Calculated results with some random noise added

Calculations on a complex of germanium at an aluminum site and substitutional lanthanum on the aluminum sublattice in α-Al2O3 with approximate HSE06 (remark: some electrons of Ge_Al–La_Al(-3) may be the host's own) yield a distance of the -1/-3 level below the conduction band of 0.31 eV.
Calculations on a nearest-neighbor pair of interstitial Cu and a Ba atom occupying a Hf site in monoclinic HfO2 with approximate HSE06 (remark: Ba_Hf–Cu_i(+3) may not be converged; the host may rearrange around Ba_Hf–Cu_i(+3)) yield an energy of the +3/+2 transition below the conduction band bottom of 5.21 eV.
Calculations on Ca at a site normally held by Al and an interstitial H atom on neighbouring sites in wurtzite AlN (P63mc) with approximate HSE06 yield a +1/0 transition level relative to the CBM (downward) of 4.9 eV.
Calculations on a vacancy of O next to a vacancy of O in InGaZnO4 (P2/m) (an ordered alloy) with approximate HSE06 (remark: v_O–v_O(+4) may not be converged) yield a +4/+2 transition level relative to the CBM (downward) of 1.11 eV.
With approximate HSE06, we obtain for the N_O substitutional defect adjacent to the Y_Ge substitutional defect in quartz-type GeO2 (remark: N_O–Y_Ge can rearrange into a lower defect; the host may rearrange around N_O–Y_Ge(+1); the host may rearrange around N_O–Y_Ge(+2)) a +2/+1 transition level relative to the CBM (downward) of 3.81 eV.
Calculations on As in place of one B atom paired with interstitial H in cubic BAs (F-43m) with approximate HSE06 yield a transition level below conduction band (+1/0) of 0.34 eV.
With approximate HSE06, we obtain for an extra H atom between lattice sites with substitutional Ti on the Hf site as its nearest neighbour in Hf0.5Zr0.5O2 in hafnia's polar orthorhombic form, with Hf and Zr in alternate (001) planes a CBM-referenced depth of ε(-2/-3) of -0.01 eV.
Calculations on Ti at a site normally held by Si and the Si vacancy side by side in β-Si3N4 with approximate HSE06 (remark: Ti_Si–v_Si(0) can rearrange into a lower defect; the host may rearrange around Ti_Si–v_Si(0); the host may rearrange around Ti_Si–v_Si(-1); Ti_Si–v_Si can rearrange into a lower defect) yield a 0/-1 transition level relative to the CBM (downward) of 4.6 eV.
With approximate HSE06, we obtain for the 1NN complex of Hf occupying one Al site with an empty O lattice site in rhombohedral LaAlO3 (R-3c) a transition level below conduction band (+1/0) of 0.08 eV.
With approximate HSE06, we obtain for a nearest-neighbor pair of substitutional Mg on the C sublattice and Al in place of one C atom in diamond a transition level below conduction band (+1/0) of 4.17 eV.
With approximate HSE06, we obtain for B on Si's site next to In on Si's site in diamond cubic Si (Fd-3m) an energy of the -1/-2 transition below the conduction band bottom of 0.52 eV.
With approximate HSE06, we obtain for Al substituting for Ga in the first coordination shell of substitutional Li on the Ga site in beta-Ga2O3 a distance of the -1/-2 level below the conduction band of 2.85 eV.
Calculations on a nearest-neighbor pair of N on the C site and a Mg_Si substitution in 4H-SiC (P63mc) with approximate HSE06 yield a distance of the +1/0 level below the conduction band of 2.64 eV.